| Crystal | Functional | Remark | per-atom formation energy [eV per atom] |
|---|---|---|---|
| amorphous Si72K15Na13 oxide | ML-r2SCAN+rVV10 | a learned potential made the glass | -2.85 |
| melt-quenched amorphous 83.7PbO·16.3P$_{2}$O$_{5}$ | ML-r2SCAN+rVV10 | a learned potential made the glass | -1.80 |
| melt-quenched amorphous 74ZrO$_{2}$·14.6SiO$_{2}$·4.2Al$_{2}$O$_{3}$·7.3HfO$_{2}$ | ML-r2SCAN+rVV10 | a learned potential made the glass | -3.54 |
| melt-quenched amorphous Zr$_{64}$N$_{36}$ (density 2.518 g/cm³) | ML-r2SCAN+rVV10 | a learned potential made the glass | -1.19 |
| melt-quenched amorphous B$_{20}$C$_{74}$H$_{6}$ (density 2.823 g/cm³) | ML-r2SCAN+rVV10 | a learned potential made the glass | 0.53 |
| melt-quenched amorphous Zr$_{0.94}$Ta$_{0.06}$O$_{1.015}$N$_{0.677}$ | ML-r2SCAN+rVV10 | a learned potential made the glass | -2.79 |
| amorphous Si67B19Al8Ca6 oxynitride with 26% N | ML-r2SCAN+rVV10 | a learned potential made the glass | -2.38 |
| amorphous Ni40Te40Ti20 oxide | ML-r2SCAN+rVV10 | a learned potential made the glass | -1.79 |